About these data: all values are estimated by a machine-learned model of the named method and are neither calculated nor measured. Some random noise has been added.

In the ML-HSE description of Ba on Ge's site next to Cu on Ge's site in diamond-cubic Ge (Fd-3m), the binding energy Eb for neutral pair from neutral constituents (isolated defects minus complex) is about 1.9 eV.
Modelling a film of ruthenium aluminide (110) on dimolybdenum carbide (111) (ζ-Fe2N type) with an amount of F equivalent to 0.46 ML at the interface (remark: this method has passed no lab check, and failed one on pairs that react) with ML-r²SCAN+rVV10, one finds that the relaxed adhesion energy (work per area to split the interface, minimized over which surface keeps the impurity) is 1.5 J/m2.
We consider the Bi_Si substitutional defect at the silicon (111) face beneath a layer of zinc (hcp) (remark: an idealized interface), for which the ML-r²SCAN interface segregation energy (lowest-energy interface site minus semiconductor bulk site) is about -1.6 eV.
Evaluating the dopant segregation energy for the Er5Si3/germanium (111) heterointerface hosting interstitial Ag (remark: an idealized interface) with ML-r²SCAN gives -2.20 eV.
Going by ML-r²SCAN, the interface segregation energy (lowest-energy interface site minus semiconductor bulk site) for B at a site normally held by Si at the plane of contact between rhenium and SiGe (001) (remark: an idealized interface) should be -1.3 eV.
For the magnesium (0001)-on-titanium nitride (001) (rock salt type) interface carrying 0.89 ML of S (remark: this method has passed no lab check, and failed one on pairs that react), we find the ML-r²SCAN+rVV10 separation energy per unit area (after relaxation, impurity kept on the side that minimizes the energy) to be about 0.75 J/m2.
